{"formula": "Al1 La2 Ni3 Si4", "sg": "P-4m2", "xc": "ML-r2SCAN", "min. plasma freq. [eV]": 2.3}